Estimates, from a fitted model

For each compound: ML-estimated atomic volume [Å³]; ML-estimated formation enthalpy [eV/atom]; ML-estimated thermal conductivity [W m⁻¹ K⁻¹]; ML-estimated Debye temperature [K]
NaH2Pt3 (space group Cmmm, No. 65) = 11.83 -0.15 39.2 270
InSrH14O8F4 = 9.20 -1.55 1.18 350
KBa4Bi3O9 = 20.1 -2.13 0.99 220
Ag2H6PtC4N4O3 = 12.55 -0.28 1.28 200
PrBe2B5O11 = 9.97 -2.97 4.55 640
CeGaZn = 22.6 -0.55 2.91 280
Sr3FeHO4 = 14.17 -2.45 1.71 350
Mg2Bi = 26.7 -0.27 3.10 210
ZnTe2SO8 = 13.60 -1.37 1.18 280
Fe(GdS2)2 = 21.6 -1.80 1.49 290
Nd2SiCN2O4 = 13.29 -2.57 2.20 400
Al2B2MoO9 (space group P-1, No. 2) = 12.65 -2.71 4.25 540
Sn4SeI6 = 35.8 -0.46 0.437 130
K0.9Rb0.1MnBi = 31.4 -0.34 2.38 170
AgHSi2O2 = 15.02 -1.34 2.58 320
Ho2Se3 = 27.1 -2.10 1.98 230
NiPS1.16Se1.84 = 20.2 -0.35 5.6 200
La2NiIrO6 = 12.31 -2.46 3.05 350
CsH4C3O5S (space group P-1) = 12.89 -0.95 1.29 220
Cr0.97Rh0.03 = 12.06 0.06 20.7 590
KSnS = 31.9 -0.89 11.2 190
CeIr0.75Rh0.25Al4Si2 = 17.87 -0.68 11.3 390
Cd4BiB3Te10 = 29.4 -0.17 0.75 140
CONI2 = 25.5 -0.05 1.37 130
Co2SbHO5 = 10.52 -1.43 4.50 430
Dy2Pt3Pb5 = 23.4 -0.64 11.3 170
Na2MnSn = 25.3 -0.15 2.74 230
Ba2GaH7 = 14.65 -0.44 2.53 290
GeH6C2Cl4O = 15.74 -0.59 1.07 180
NaMg3 = 25.8 0.01 76 350
MgNaAs3O9 = 12.53 -1.83 3.06 440
LiSiAg2 = 15.13 -0.12 73 280